# Predictions of a model fitted to DFT for known or invented materials (not first-principles results)

Task: estimate the ML-r2SCAN+rVV10 result for a Co(0001)/MnP-structured NiSi(111) stack (remark: this method failed a lab check).
Answer: work of separation W_sep 3.75 J/m2

Q: What does ML-r2SCAN+rVV10 give for an Au(001)/orthorhombic perovskite-structured CaTiO3(001) stack (remark: this method failed a lab check)?
A: The work of separation W_sep is 0.79 J/m2.

Task: estimate the ML-r2SCAN+rVV10 result for a V(110)/rock salt-structured NbN(110) stack (remark: this method failed a lab check).
Answer: work of separation W_sep 4.79 J/m2

Task: estimate the ML-r2SCAN+rVV10 result for Mo(110) on B-ended YB2(0001) (aluminium diboride structure) (remark: this method failed a lab check).
Answer: work of separation W_sep 6.30 J/m2